BeIn$_2$Ca$_3$ in P4/mmm, No. 123
functional: ML-r2SCAN
stiffness matrix element C$_{12}$: 26 GPa

Sr$_3$Al$_9$ZnAs$_3$Pt$_8$ in Cmmm, No. 65
functional: ML-r2SCAN
stiffness matrix element C$_{12}$: 78 GPa

Cd$_8$MgLa$_3$ in R3m, No. 160
functional: ML-r2SCAN
stiffness matrix element C$_{12}$: 39 GPa

IrAl$_4$Sr$_2$Sb$_3$ in P1, No. 1
functional: ML-r2SCAN
stiffness matrix element C$_{12}$: 38 GPa